In place of calculations or measurements, all entries below give a machine-learned model's estimate of what the named method would yield. Some random noise has been added.

Using estimated r2SCAN meta-GGA, we find that the film-substrate work of separation (including relaxation, with the impurity remaining on the surface where it is more stable) for a film of Sn(100) on PdCoO2(01-12) (delafossite type) with B impurities at 6.8e14 cm⁻² at the interface (remark: not checked against measurements) is 0.80 J m-2.
Evaluating the relaxed work of separation for Mo(110)/CoSi(110) (FeSi type) with Mn impurities at 1.1e15 cm⁻² between film and substrate (remark: not checked against measurements) with estimated r2SCAN meta-GGA gives 4.4 J m-2.
Here the relaxed work of separation (cost per unit area of detaching the film, with the impurity on the more favourable face) for TaN(11-20) (ε-TaN structure) coated with CoAl(110), with S at a dose of 1.0e15 cm^-2 at the boundary (remark: not checked against measurements) is given by estimated r2SCAN meta-GGA as 0.2 J m-2.
For the relaxed work of separation of Fe(110) on O-terminated PdCoO2(0001) (delafossite type) with 0.42 ML of Mn where the two meet (remark: this method has passed no lab check, and failed one on pairs that react), estimated r2SCAN+rVV10 yields 3.85 J m-2.
Property: interfacial work of separation (both surfaces relaxed, impurity retained by the one that binds it more strongly); system: the Bi(0001)-on-Ta2Si(101) (CuAl2 type) interface carrying Cl at 7.4 atoms per nm² (remark: not checked against measurements); estimated r2SCAN meta-GGA value: about 0.0 J m-2.
Estimated r2SCAN+rVV10 puts the relaxed adhesion energy (work per area to split the interface, minimized over which surface keeps the impurity) for an interface holding an amount of Zr equivalent to 0.20 ML between Co(0001) and SrO-terminated SrTiO3(001) (cubic perovskite type) (remark: this method failed a lab check: a work of adhesion's change between two substrates) at 1.4 J m-2.
In the estimated r2SCAN meta-GGA description of CoSi(001) (FeSi type) coated with Rh(111), with an amount of Cl equivalent to 0.20 ML at the boundary (remark: not checked against measurements), the relaxed work of adhesion is 0.9 J m-2.
Estimated r2SCAN+rVV10 predicts the separation energy per unit area (after relaxation, impurity kept on the side that minimizes the energy) for the Pd(111)/SiO2(101) (α-cristobalite structure) boundary decorated with 9.8 atoms/nm² of F (remark: this method failed a lab check: a work of adhesion's change between two substrates) to be about 0.95 J m-2.
For the relaxed separation energy per unit area for an overlayer of Tl(0001) on B-terminated W2B(001) (CuAl2 type) with H at a dose of 8.9e14 cm^-2 at the buried interface (remark: this method has passed no lab check, and failed one on pairs that react), the estimated r2SCAN+rVV10 value is 0.98 J m-2.
Checked the estimated r2SCAN meta-GGA relaxed work of separation for the TiN(001)/C-terminated W2C(110) (ζ-Fe2N type) boundary decorated with N at 6.3 atoms per nm² (remark: not checked against measurements) and got about 0.82 J m-2.
In this work, the relaxed separation energy per unit area for a layer of Ru(0001) on a substrate of Pd-terminated PdCoO2(0001) (delafossite type) with 1.3e15 atoms/cm² of H sandwiched between them (remark: not checked against measurements) at the estimated r2SCAN meta-GGA level is 3.13 J m-2.
We report the estimated r2SCAN+rVV10 separation energy per unit area (after relaxation, impurity kept on the side that minimizes the energy) for the NiAl(110)/Ti2N(110) (anti-rutile type) interface after the addition of Cl at an areal density of 4.8 nm^-2 (remark: this method has passed no lab check, and failed one on pairs that react) as 0.4 J m-2.
